Estimated by a model fitted to DFT

ML-predicted r2SCAN gives Pd on interstitial sites carrying total charge +2 in polar orthorhombic HfO2 a long-range migration barrier of 2.17 eV.